Si$_{4}$BiNO$_{8}$ (P$\bar{1}$) was studied in ML-r²SCAN shifted to the HSE06 gap, where its birefringence Δn at long wavelengths equals 0.048. BaMgSnTe3 (P21/m) was studied in ML-r²SCAN+rVV10 shifted to the HSE06 gap, where its birefringence Δn at long wavelengths equals 0.194.